Neural-network predictions for possibly hypothetical materials.

With ML-r²SCAN, we obtain for Hf₄C₂SbP (P6̄m2, hexagonal) a K/μ of 1.88.

With ML-r²SCAN, we obtain for intermetallic Zr₃Cu₄Ga₂ (P6̄2m, hexagonal) a K/μ of 2.12.

Calculations on Sr2Si2AsP3 (C2) with ML-r²SCAN yield a K/μ of 1.95.

With ML-r²SCAN, we obtain for Sc5CuIn4 (P4/mmm) a K/μ of 1.93.

With ML-r²SCAN+rVV10, we obtain for CsYbSe₂ (cesium ytterbium selenide) (R3̄m, rhombohedral) a K/μ of 1.76.

With ML-r²SCAN, we obtain for ScHfO (Pmmn) a K/μ of 1.69.

Calculations on NbCoC2 (Amm2) with ML-r²SCAN yield a K/μ of 1.79.

With ML-r²SCAN+rVV10, we obtain for Sr8SbAs5 (I-4) a K/μ of 1.94.

Calculations on intermetallic Sc₅Ni₆Sn (Cmmm, orthorhombic) with ML-r²SCAN yield a K/μ of 2.60.

Calculations on intermetallic Fe₂Au₃Al (P4̄, tetragonal) with ML-r²SCAN yield a K/μ of 4.13.

With ML-r²SCAN, we obtain for Y₁₀Al₂Ni₈PPd₃ (P3̄, trigonal) a K/μ of 2.92.

With ML-r²SCAN, we obtain for Sc₄Ta₂C₅ (scandium tantalum carbide) (Cm, monoclinic) a K/μ of 1.32.